Surrogate-model predictions

{"compound": "Fm-3m AgCl(100) on P-3m1 La2O2S(01-11)", "method": "ML-estimated r2SCAN+rVV10", "interfacial work of separation [J m-2]": 0.9}
{"compound": "film of LaCd(110) on Pt(100)", "method": "ML-estimated r2SCAN+rVV10", "interfacial work of separation [J m-2]": 4.5}
{"compound": "film of CdSiAs2(110) on K2PtCl4(111)", "method": "ML-estimated r2SCAN+rVV10", "interfacial work of separation [J m-2]": 0.3}
{"compound": "film of V3Sb(110) on Ti3AlN(110)", "method": "ML-estimated r2SCAN+rVV10", "interfacial work of separation [J m-2]": 5.4}
{"compound": "film of TmMg(100) on NdCd(110)", "method": "ML-estimated r2SCAN+rVV10", "interfacial work of separation [J m-2]": 2}
{"compound": "film of TiO2(101) (I4_1/amd) on LiNbO2(0001)", "method": "ML-estimated r2SCAN+rVV10", "interfacial work of separation [J m-2]": 1.1}
{"compound": "film of V3B4(001) on LiO(10-10)", "method": "ML-estimated r2SCAN+rVV10", "remark": "this method failed a lab check: work of separation", "interfacial work of separation [J m-2]": 5}
{"compound": "P63/mmc TlInS2(10-12) on P4/nmm BiOBr(001)", "method": "ML-estimated r2SCAN+rVV10", "interfacial work of separation [J m-2]": 0.2}
{"compound": "film of Bi12SiO20(110) on MgTe2(110)", "method": "ML-estimated r2SCAN+rVV10", "interfacial work of separation [J m-2]": 0.8}
{"compound": "film of In(101) on Re(10-10)", "method": "ML-estimated r2SCAN+rVV10", "interfacial work of separation [J m-2]": 3}
{"compound": "film of Y2SiO5(11-1) on Mg2Sn(111)", "method": "ML-estimated r2SCAN+rVV10", "interfacial work of separation [J m-2]": 1.1}
{"compound": "Fm-3m ThN(111) on I4/mcm SrS2(001)", "method": "ML-estimated r2SCAN+rVV10", "remark": "this method failed a lab check: work of separation", "interfacial work of separation [J m-2]": 3.1}